Estimates, from a fitted model

Columns: ML-estimated a lattice parameter [Angstrom]; ML-estimated thermal conductivity λ [W/(m K)]; ML-estimated volume per atom [Å³]
hexagonal Rb5.64Cs0.36CdO4 [P63mc] = 9.1, 0.90, 23.7
hexagonal Rb2Ni12As7 [P-6] = 9.8, 6.6, 14.64
rhombohedral KSn2V3O12 [R-3] = 8.0, 3.47, 14.98
hexagonal ScSiGe [P-62c] = 4.24, 30.9, 17.32
tetragonal BaRb2Hg2O4 [P4/nbm] = 7.3, 0.92, 22.4
cubic Re2W3N [P4132] = 5.44, 15.1, 13.36
tetragonal ScSi2Rh2 [I4/mmm] = 3.96, 26.3, 14.99
tetragonal Li2NiTeS4 [I-42m] = 6.8, 2.20, 19.82